compound	functional	remark	mean coordination of the cations
non-crystalline Zr-Hf-Ti-O (cation ratio Zr:Hf:Ti = 57:32:11)	ML-r2SCAN+rVV10	a learned potential made the glass	6.44
non-crystalline zinc silicon tungsten oxide (Si/(Zn+Si+W) = 0.27, W/(Zn+Si+W) = 0.13)	ML-r2SCAN+rVV10	a learned potential made the glass	4.31
non-crystalline bismuth calcium zirconium oxide (Ca/(Bi+Ca+Zr) = 0.36, Zr/(Bi+Ca+Zr) = 0.09)	ML-r2SCAN+rVV10	a learned potential made the glass	5.11
non-crystalline hafnium yttrium tantalum oxide (Y/(Hf+Y+Ta) = 0.25, Ta/(Hf+Y+Ta) = 0.17)	ML-r2SCAN+rVV10	a learned potential made the glass	6.44
amorphous Hf54La40Al6 oxide	ML-r2SCAN+rVV10	a learned potential made the glass	6.44
non-crystalline indium titanium oxide (In<sub>0.88</sub>Ti<sub>0.12</sub>O<sub>1.56</sub>)	ML-r2SCAN+rVV10	a learned potential made the glass	5.64
non-crystalline tellurium tantalum oxide (Ta/(Te+Ta) = 0.33)	ML-r2SCAN+rVV10	a learned potential made the glass	4.58
amorphous Al57Ba43 oxide	ML-r2SCAN+rVV10	a learned potential made the glass	5.26
non-crystalline silicon phosphorus lanthanum oxide (P/(Si+P+La) = 0.4, La/(Si+P+La) = 0.16)	ML-r2SCAN+rVV10	a learned potential made the glass	4.49
amorphous La55Ti28Mo17 oxide	ML-r2SCAN+rVV10	a learned potential made the glass	6.42
amorphous Ti62Ga38 oxide	ML-r2SCAN+rVV10	a learned potential made the glass	5.25
non-crystalline SiAlON (27.6 at.% Si, 7.8 at.% Al, 60.1 at.% O and 4.5 at.% N)	ML-r2SCAN+rVV10	a learned potential made the glass	4.02